Estimated by a model fitted to DFT

- zinc-blende SZn, defect pair of silver on the zinc site and interstitial vanadium: estimated HSE binding energy Eb (Ag_Zn⁻ + vanadiumᵢ⁰ → (Ag_Zn-vanadiumᵢ)⁻, energy released on pairing) 0.41 eV
- monoclinic HfO2 [P21/c], In on Hf's site next to interstitial O: ML-estimated HSE06 binding energy (positive if they attract) (In_Hf(0) + O_i(+2) → In_Hf–O_i(+2)) 0.7 eV
- B4 ZnO, Hf at a site normally held by Zn immediately neighbouring an interstitial N atom: surrogate HSE06 energy released by the reaction Hf_Zn(+2) + N_i(-1) → Hf_Zn–N_i(+1) 1.76 eV
- zinc-blende GaP, single Be atom replacing Ga immediately neighbouring one F atom in place of a host P atom: surrogate HSE06 energy lowering upon pairing, Be_Ga(-1) + F_P(+1) → Be_Ga–F_P(0) 0.89 eV